Estimates, from a fitted model

Al2CrGe's room-temperature ML-estimated bulk modulus is 171 GPa.
It is well established that the ML-estimated fundamental gap of LiLa4HfTlSe9 is 1.6 eV.
The ML-estimated electron work function of Ag3Ir is on the order of 5.0 eV.
NdRb4As12 [#204] exhibits an ML-estimated Debye temperature of 170 K.
Furthermore, NaSr2Mn3O6 exhibits an ML-estimated volume per atom of 13.2 Å³.
The ML-estimated Young's modulus shown by Sb0.2Bi0.8Al2S4 is 41.7 GPa.
The ML-estimated band gap of Cs2NaP2B takes the value 2.0 eV.
Table 1. Selected properties of HfBRh (#189). ML-estimated unit-cell parameter a: 6.88 Å
Li2CS3 displays an ML-estimated static dielectric constant of 3.0.
Properties of Y0.05Al0.95N
ML-estimated thermal conductivity: 13.7 W/(m K)
ML-estimated Vickers hardness (Zr2Mn0.8Sn0.2C): 1143 HV
# room-temperature ML-estimated band-gap energy for Na0.85K0.15YSe2
value = '3.04 eV'